# Machine-learning estimates for materials that may not exist (not simulated directly)

With ML-r2SCAN, we obtain for Be2CeLiH8 (P-3) an electron effective mass m* of 33 mₑ. With ML-HSE06+SOC, we obtain for the InxAl1−xP (x = 0.25)/GaAs interface, coherently strained to (001)-oriented InP (remark: this method failed a lab check) a valence band step from GaAs to In0.25Al0.75P of -0.73 eV. With ML-r2SCAN+rVV10, we obtain for monolayer PtSe2 on As(0001) an energy per unit area to separate the interface into unrelaxed slabs of 0.29 J/m². With ML-r2SCAN+U and HSE06, we obtain for NbNi2O5 (P1) a high-frequency dielectric constant ε∞ of 5.94. With ML-r2SCAN and r2SCAN+rVV10, we obtain for Mg6Se5O5 (C2) a total (electronic + ionic) dielectric constant of 13.5. With ML-r2SCAN, we obtain for GaMg2SbN4 (Pbcn) a shear modulus G of 78 GPa. With ML-HSE06, we obtain for CsPuH2Cl8 (C2/m) an estimated band gap Eg of 2.31 eV. With ML-r2SCAN, we obtain for a Sn6W2Ta(010) slab (C222) a surface energy σ of 0.98 J/m².